Estimates, from a fitted model

For each compound: ML-estimated band gap energy [electron-volts]; ML-estimated static dielectric constant; ML-estimated high-frequency dielectric constant
Ba3Co2O6 | 1.0 15 4.68
CuSbAs2S6 | 1.3 23 9.3
NaAs4V5O20 | 1.9 10 3.71
Ga3In4Sb4P3 | 0.78 15 12.5
WO2.28F0.72 | 3.1 35 4.56
LiClO3 | 8.1 5.7 2.49
Zn0.96Cd0.04Se (zinc cadmium selenide) | 2.6 9 6.0
Zr1.8414Nb0.0186CuS4 | 1.1 19 9.0
CaNdGaO4 (calcium neodymium gallium oxide) | 5.0 17 3.85
Ge0.8Te2Sn0.2 | 0.33 20 13.7
Li0.94Ag0.06ZnP (lithium silver zinc phosphide) (F-43m, cubic) | 1.9 14 8.7
KTiAg3Te4 (potassium titanium silver telluride) | 1.3 9 6.6
GeSb2Se4 | 0.72 260 28.5
Cu0.425Ag0.075GePb1.75S4 | 1.6 34 8.2
Cs6TlCd4F15 (cesium thallium cadmium fluoride) | 5.8 11 2.42
CuTeS4 | 1.5 12 7.7
PrTm3S6 (praseodymium thulium sulfide) | 2.3 17 6.5
LiB0.05Br0.95 | 6.7 13 3.14
Zn0.94In0.01Cr0.045P0.005O (P63mc, hexagonal) | 3.3 9 3.75
Mn0.05Sc0.95AgS2 (R-3m) | 1.9 19 7.8
Zn0.66Hg0.34Se (zinc mercury selenide) | 1.2 13 7.4
Pb0.469Ir0.201Se2 (lead iridium selenide) | 0.9 23 12.2
Si1.9Ge0.1H6S (Pbcn) | 5.2 4.7 3.25
KV3Mo2O12 (potassium vanadium molybdenum oxide) | 1.2 11 4.38
TiNiW0.0196Mo0.0084O3 | 2.5 21 5.2
CsPdCl2.6Br0.4 | 2.0 5.7 3.65
ZnAl2O3.56Se0.44 | 5.1 7.1 3.05
Tl2SnSi2S6 | 2.4 22 6.5
Mg0.9899Sc0.0101O (P63mc) | 7.6 10 3.00
O0.9Zn0.1Ge1.9Al0.1N3 | 3.5 8 4.02
TbZn3P3 (terbium zinc phosphide) (P63/mmc, hexagonal) | 0.75 19 11.7
Mg3B1.6Al0.4O6 | 7.1 7.8 2.71